crystal & space group & system & method & remark & result \\
\hline
Ba3Se2O9 & R-3c & - & ML-r2SCAN meta-GGA & - & F$_{vib}$(200 K) 45.7 meV atom⁻¹ \\
Y$_2$CaO$_4$ & No. 64 & - & ML-HSE06 hybrid DFT & - & crystal density 4.76 g/cc \\
In$_2$Co$_9$Mo & No. 63 & - & ML-r2SCAN meta-GGA & - & hyperbolic bandwidth 0.000 eV \\
RhPS2 & Pm & at 300 K & ML-r²SCAN+rVV10 & - & median velocity of the phonons responsible for heat conduction 3.55 km s⁻¹ \\
La$_7$AlSi$_9$Pd$_2$Rh$_4$ & No. 5 & - & ML-r2SCAN meta-GGA & - & bare intraband plasma frequency ħω_p 2.41 eV \\
ZnAl$_3$Y$_2$ & No. 69 & - & ML-r2SCAN meta-GGA & - & ρλ along the most favorable axis 15.1 ×10⁻¹⁶ Ω m² \\
LiIr2SiB & I4mm & - & ML-r2SCAN meta-GGA & - & CIE L* 72.4 \\
ZrLaCa$_2$P$_3$SeO$_{12}$ & No. 19 & - & ML-r2SCAN meta-GGA & - & ionic dielectric constant 9.4 \\
Pd$_6$Cu$_2$Ga$_2$YSr & No. 187 & - & ML-r2SCAN meta-GGA & - & lowest of the three principal unscreened plasma energies 3.64 eV \\
SnC$_4$N$_3$H$_5$Cl$_2$ & No. 11 & - & ML-r²SCAN+rVV10 & - & F$_{vib}$(100 K) 176.7 meV atom⁻¹ \\
W$_2$Ba$_3$O$_9$ & No. 194 & - & ML-r²SCAN+U, of the electrons alone, at long wavelengths & - & birefringence 0.119 \\
trirutile-type magnesium tantalate & - & - & ML-r2SCAN meta-GGA & - & r2SCAN E$_g$ w/o SOC 3.44 eV \\
RhSi$_4$Sb$_4$ & No. 1 & - & ML-r2SCAN meta-GGA & - & ρλ along the most favorable axis 25.1 ×10⁻¹⁶ Ω m² \\
IrNb$_3$As$_6$O$_{24}$ & No. 146 & - & ML-r2SCAN meta-GGA & - & transverse acoustic velocity 2.80 km s⁻¹ \\
NaZnF6 & R-3 & - & ML-r²SCAN+U and HSE06 & - & sub-bandgap reflectance 0.071 \\
ZnPd$_6$Sr$_2$As & No. 12 & - & ML-r2SCAN meta-GGA & - & imaginary part of the interband dielectric function at 0.5 eV 38.2 \\
CoFe$_3$Si$_4$ & No. 146 & - & ML-r2SCAN meta-GGA & - & imaginary part of the interband dielectric function at 2 eV 16.8 \\
In$_2$Ni$_3$Zr & No. 12 & - & ML-r2SCAN meta-GGA & - & atomisation energy per atom 4.38 eV per atom \\
SbCu3Te6 & R-3 & - & ML-HSE06+D3 & - & net magnetization 0.000 μ_B/atom \\
B$_2$SeS$_2$ & No. 109 & - & ML-r2SCAN meta-GGA & - & maximum longitudinal piezoelectric modulus e 0.22 C m⁻² \\
dititanium carbide & No. 164 & - & ML-r²SCAN+D4 & - & mean atomic volume 13.4 Å3/atom \\
Mg$_2$AsSe & No. 166 & - & ML-r2SCAN meta-GGA & - & imaginary part of the interband dielectric function at 1.5 eV 1.74 \\
Bi$_3$TeS$_6$ & No. 11 & - & ML-r²SCAN+rVV10 & - & DOS at E$_F$ 0.078 per eV per atom \\
SnO$_2$(110) (P4$_2$/mnm) with a LaCuO$_3$(10-14) (R-3c) overlayer & - & - & ML-r²SCAN+rVV10 with HSE06 band edges & this method failed a lab check & Schottky barrier Φ$_p$ 2.10 eV \\